Surrogate-model predictions for possibly hypothetical materials (not calculations):

We ran ML-r²SCAN on SrSn2O5 [No. 55] and found that its αe is 1.5.

We ran ML-r²SCAN on Ca4Gd5NbSi2O18 [No. 156] and found that its αe is 10.

We ran ML-r²SCAN on Ca2Y3P2ClO11 [No. 143] and found that its αe is 4.

When Li5In5Si5Te8Se12 [P-1] is calculated with ML-r²SCAN+rVV10 and r²SCAN, the αe is 1.3.